MgSc5Ga7 [Imm2]
functional: ML-r²SCAN
imaginary part of the interband dielectric function at 0.75 eV: 46

Fe2(SSe4)3 [R-3], at 300 kelvin
functional: ML-r²SCAN+U
% of heat-carrying phonon scattering from 4ph processes: 12

C9H5ClAs2SeS [P-1]
functional: ML-r²SCAN+rVV10 shifted to the HSE06 gap
ideal solar cell efficiency for a 0.5 μm thick absorber with direct absorption only: 4 %

Be3Se2Te [Cc]
functional: ML-r²SCAN+rVV10
phonon contribution to the Helmholtz free energy (T = 1000 K): -262 meV per atom

Cu2Hg2O5 [I4_1/a]
functional: ML-r²SCAN with spin–orbit coupling
r2SCAN E_g w/ SOC: 0.4 eV

a-Al2O3–TiO2–SiO2 (43.9 mol% Al2O3, 41.7 mol% TiO2, 14.4 mol% SiO2)
functional: ML-r²SCAN with HSE06's shift
remark: a learned potential made the glass; this method failed a lab check
refractive index at a wavelength of 633 nm: 1.88

Ca6Mg2NiW3O18 [P3m1]
functional: ML-r²SCAN
longitudinal piezoelectric g constant maximised over direction: 14 mV m/N

ordered Sn0.5Ge0.5O2 [Cmmm], H at an interstitial site
functional: ML-r²SCAN with HSE06 band edges
remark: further charges may be stable
E_c − ε(+/0): 0.0 eV

MgLaScFeO6 [Pc]
functional: ML-r²SCAN+U
zero-point energy correction: 63 meV per atom

potassium manganate(VII) [Pnma]
functional: ML-r²SCAN shifted to the HSE06 gap
linear absorption coefficient (direct transitions, 589 nm): 0 per μm

Te8Cu2In [C2/m]
functional: ML-r²SCAN
−ε′/ε″ (633 nm): 0.5

R-3c Zr3O(11-23) on Pm-3m BaZrO3(100)
functional: ML-r²SCAN+rVV10 with HSE06 band edges
remark: this method failed a lab check
p-type barrier height: 4.2 eV